{"compound": "LaSrBi3", "space_group": "P21/m", "method": "ML-r2SCAN+rVV10", "ρ0λ along the best axis [×10⁻¹⁶ Ω m²]": 28.5}